Calculated results with some random noise added

formula & system & method & migration enthalpy (in all three dimensions) [eV] \\
\hline
bixbyite Y2O3 & Al in interstitial configuration in charge state +3 & approximate r2SCAN & 2.01 \\